# A fitted model's guesses for possibly hypothetical materials (not calculations)

ML-r2SCAN+rVV10 shifted to the HSE06 gap run on PbSeCl₆ [C2/m, #12] finished: refractive index at long wavelengths = 2.26
ML-r2SCAN+rVV10 shifted to the HSE06 gap run on C₁₂H₈Cl₂CoN₄ [Pnnm, #58] finished: refractive index at long wavelengths = 1.75
ML-r2SCAN shifted to the HSE06 gap run on lithium tin cadmium chloride (Li₂SnCdCl₈) [Pnn2, #34] finished: refractive index at long wavelengths = 1.79
ML-r2SCAN+rVV10 shifted to the HSE06 gap run on Cd₃Se₂F₂ [I2₁3, #199] finished: refractive index at long wavelengths = 2.30